Neither calculated nor measured, every value below is a machine-learned model's estimate of what the named method would find. Some random noise has been added.

For the Au-H pair (Au_i–H_Ge) in α-germanium, the binding energy (positive = bound) for neutral pair from neutral constituents at the surrogate hybrid DFT (HSE06) level of theory is about 2.78 eV.
At the surrogate hybrid DFT (HSE06) level, the binding energy (positive if they attract) (between neutral defects) for the Hf<sub>Si</sub>-Ni<sub>Si</sub> associate in diamond cubic elemental silicon is 1.34 eV.
When a vacant site bordered by one Se and three Al in substitutional positions in diamond cubic Si (remark: all defects neutral) is treated with surrogate hybrid DFT (HSE06), the total vacancy-dopant binding energy is 6.3 eV.
We report the surrogate hybrid DFT (HSE06) Eb (neutral pair from neutral constituents, positive = bound) for the W_i–Zn_Ge pair in zinc-blende SiGe (F-43m, cubic, ordered alloy) as about 1.46 eV.
If surrogate hybrid DFT (HSE06) is used for Cu on Si's site next to interstitial F in zinc-blende SiGe (F-43m, an ordered alloy), the resulting binding energy Eb (neutral pair from neutral constituents, positive if bound) is 1.00 eV.
